Surrogate-model predictions

Calculations on BaHfN2(001) grown on Sb2Se3(101) with ML-r2SCAN+rVV10 yield a work per unit area to separate the interface into two free surfaces of 0.53 J/m2. Calculations on Ta2Ni(110) grown on Zr2Si(101) with ML-r2SCAN+rVV10 yield a work per unit area to separate the interface into two free surfaces of 4.47 J/m2.